Surrogate-model predictions (not first-principles results)

## BaSrZn₂Si₂Au₄ (I4̄m2, no. 119)
ML-r²SCAN results
formation energy: -0.5 eV per atom